A fitted model's guesses for materials that may not exist (not first-principles results).

Tb6Nb9Si12Ge6Ru16 (P-62m); ML-r²SCAN; incompressibility 193 GPa
SnZn2Ni8 (C2/m); ML-r²SCAN; formation energy per atom -0.09 eV atom⁻¹
SnSr3S4 (I4/mmm); ML-r2SCAN+rVV10; formation energy per atom -1.98 eV atom⁻¹
titanium (P63/mmc), V at infinite dilution; ML-r²SCAN; solution energy relative to the elemental solute 0.46 eV